| formula | symmetry | theory | spin polarization P at the Fermi energy [%] |
|---|---|---|---|
| Ca$_4$La$_4$Mn$_4$SbO | P2$_1$/m | ML-DFT (r2SCAN) | 0 |
| yttrium osmium germanide (YOs$_4$Ge$_2$) | P4$_2$/mnm | ML-DFT (r2SCAN) | 1 |
| cesium uranium tin sulfide (Cs$_3$U$_3$SnS$_8$) | R-3m | ML-r²SCAN+rVV10 | 99 |
| YCoNi$_2$ intermetallic | R3m | ML-DFT (r2SCAN) | -41 |